Surrogate-model predictions

At the surrogate HSE06 hybrid DFT level, the complex formed by P replacing O and interstitial Cr (P_O–Cr_i) in ferroelectric orthorhombic hafnium(IV) oxide (remark: shallow levels aren't counted) shows a (2+/+) level's depth below the conduction band minimum of 3.65 eV.
At the ML-predicted HSE06 hybrid DFT level, the complex formed by As replacing N and Hf replacing Al (As_N–Hf_Al) in w-aluminium nitride (remark: shallow levels aren't counted) shows a (4+/3+) level's depth below the conduction band minimum of 5.46 eV.
At the estimated HSE06 hybrid DFT level, the complex formed by interstitial Cl and interstitial F (Cl_i–F_i) in diamond cubic elemental silicon (space group Fd-3m, #227) (remark: shallow levels aren't counted) shows a (2+/0) level's depth below the conduction band minimum of 0.92 eV.
According to ML-HSE06 hybrid DFT, the complex formed by C replacing O and Mg replacing Y (C_O–Mg_Y) in bixbyite yttrium sesquioxide (remark: shallow levels aren't counted) has a (+/0) level's depth below the conduction band minimum of 2.07 eV.
According to ML-predicted HSE06 hybrid DFT, Ge on C's site next to interstitial Co in C (space group Fd-3m) (remark: shallow levels aren't counted) has a (+/0) level's depth below the conduction band minimum of 1.56 eV.
At the surrogate HSE06 hybrid DFT level, Re on Zn's site next to interstitial H in wurtzite ZnO (space group P63mc) (remark: shallow levels aren't counted) shows a (3+/2+) level's depth below the conduction band minimum of 1.14 eV.
According to estimated HSE06 hybrid DFT, Ga on P's site next to a vacancy of P in zinc-blende InP (space group F-43m) (remark: shallow levels aren't counted) has a (+/0) level's depth below the conduction band minimum of 0.61 eV.
At the ML-HSE06 hybrid DFT level, Nb on Si's site next to interstitial H in 4H-SiC (space group P63mc) (remark: shallow levels aren't counted) shows a (-/2-) level's depth below the conduction band minimum of 0.08 eV.
At the ML-estimated HSE06 hybrid DFT level, I on Se's site next to interstitial N in zinc-blende ZnSe (space group F-43m) (remark: shallow levels aren't counted) shows a (+/0) level's depth below the conduction band minimum of 1.97 eV.
At the estimated HSE06 hybrid DFT level, P on Hf's site next to a vacancy of Hf in HfZrO4 (space group Pc) (an ordered alloy) (remark: shallow levels aren't counted) shows a (0/3-) level's depth below the conduction band minimum of 3.91 eV.
According to surrogate HSE06 hybrid DFT, the complex formed by Se replacing O and interstitial F (Se_O–F_i) in m-zirconium(IV) oxide (remark: shallow levels aren't counted) has a (+/-) level's depth below the conduction band minimum of 2.91 eV.
At the ML-predicted HSE06 hybrid DFT level, the complex formed by As replacing Si and B replacing Si (As_Si–B_Si) in quartz (silicon(IV) oxide) (space group P3221, #154) (remark: shallow levels aren't counted) shows a (+/0) level's depth below the conduction band minimum of 7.05 eV.
At the ML-estimated HSE06 hybrid DFT level, the complex formed by Si replacing Ga and interstitial C (Si_Ga–C_i) in wurtzite gallium mononitride (space group P63mc, #186) (remark: shallow levels aren't counted) shows a (+/0) level's depth below the conduction band minimum of 0.88 eV.
At the ML-HSE06 hybrid DFT level, the complex formed by Li replacing In and interstitial F (Li_In–F_i) in bixbyite diindium trioxide (space group Ia-3, #206) (remark: shallow levels aren't counted) shows a (2-/3-) level's depth below the conduction band minimum of 0.4 eV.